# Predictions of a model fitted to DFT (not first-principles results)

We ran ML-r2SCAN on Ba₆SnBi₂O₁₀ in Imm2 and found that its shear modulus is 28 GPa.

When MgGa₄As in P3m1 is calculated with ML-r2SCAN, the shear modulus is 20 GPa.